Estimates only: a machine-learned model predicted what each named method would give, and no value below is a calculation or measurement. Some random noise has been added.

Turning to Mn on Ga's site next to interstitial Cr in wurtzite GaN (P63mc), the ML-predicted HSE06 hybrid DFT E_bind (neutral defects, > 0 is attractive) amounts to 2.31 eV.
The ML-predicted HSE06 hybrid DFT data give the E$_b$ (neutral pair from neutral constituents, > 0 is attractive) for P on In's site next to interstitial Na in CuAu-I ordered InGaAs2 (P-4m2, an ordered alloy) as 0.5 eV.
Within ML-predicted HSE06 hybrid DFT, the binding energy (positive if they attract) (between neutral defects) for Nb on Zn's site next to interstitial Ti in zinc-blende ZnSe (F-43m) comes to about 1.8 eV.
Within ML-predicted HSE06 hybrid DFT, the pairing energy for neutral defects (positive = bound) for C on O's site next to Sc on Ge's site in rutile GeO2 (P42/mnm) comes to about 0.03 eV.
The neutral complex binding energy that ML-predicted HSE06 hybrid DFT assigns to an extra Co atom on the monolayer directly beside the H-on-S substitution in WS₂ monolayer is 2.4 eV.
The value we adopt for the ML-predicted HSE06 hybrid DFT binding energy Eb (positive = bound) for neutral defects of Pd on Zn's site next to vanadium on Zn's site in ZnTe (F-43m) is 0.90 eV.
The ML-predicted HSE06 hybrid DFT prediction for the binding energy (positive if they attract) (between neutral defects) of Y at the Ge position next to a Ge vacancy in rutile GeO2 (P42/mnm, #136) is 0.29 eV.
The predicted pair binding energy (neutral pair from neutral constituents, positive = bound) for a lithium–hydrogen defect pair (Li_i–H_O) in B1 magnesium oxide, using ML-predicted HSE06 hybrid DFT, is 2.5 eV.
This section concerns Mo on the W sublattice and an adsorbed Ni atom side by side in WS₂ monolayer, whose neutral-pair binding energy (positive when the pair is more stable than its separate neutral parts) in ML-predicted HSE06 hybrid DFT is 1.5 eV.
Applied to a vacant Zn site complexed with a Nb interstitial defect in cubic zinc sulfide, ML-predicted HSE06 hybrid DFT gives the binding energy (positive if they attract) (between neutral defects) as 6.2 eV.
The binding energy Eb for neutral defects (> 0 is attractive) that ML-predicted HSE06 hybrid DFT assigns to the Ni-Mn pair (Ni_i–Mn_B) in cubic BAs (No. 216) is about 1.1 eV.
Note that the ML-predicted HSE06 hybrid DFT binding energy Eb for neutral defects (isolated defects minus complex) for a defect pair of a Sc atom occupying an In lattice site and an interstitial B atom in bixbyite In2O3 is 0.5 eV.
The predicted pair binding energy (isolated defects minus complex) for neutral defects for the niobium-titanium pair ($\mathrm{Nb_{i}}$–$\mathrm{Ti_{i}}$) in red copper oxide (Cu$_2$O) (Pn-3m), using ML-predicted HSE06 hybrid DFT, is 1.2 eV.
System: Li at the Ga position complexed with O at the As position (LiGa–OAs) in CuAu-I ordered InGaAs₂ (an ordered alloy); functional: ML-predicted HSE06 hybrid DFT; binding energy E_b for neutral defects (positive if bound): 1.8 eV.
The entry for an interstitial Cr atom complexed with an interstitial vanadium atom in cubic zinc(II) sulfide records the ML-predicted HSE06 hybrid DFT binding energy (positive if they attract) (between neutral defects) as 3.2 eV.
Here the association energy (positive if bound) for neutral pair from neutral constituents for W_{Zr}–Ptᵢ in monoclinic zirconium oxide is given by ML-predicted HSE06 hybrid DFT as 3.4 eV.
The binding energy (positive if they attract) (between neutral defects) obtained with ML-predicted HSE06 hybrid DFT for a vacancy of O next to interstitial F in rutile TiO2 (P42/mnm) is 6.2 eV.
Here the binding energy (positive if they attract) (between neutral defects) for a W–H defect pair (W$_{i}$–H$_{O}$) in alpha-Al$_2$O$_3$ (R$\bar{3}$c) is given by ML-predicted HSE06 hybrid DFT as 3.9 eV.
